Au2Pt3Ni20Hf5 in #6
functional: ML-r2SCAN
remark: probably metallic, and in good metals electrons carry most of the heat
minimum lattice thermal conductivity κ_min: 1.0 W m⁻¹ K⁻¹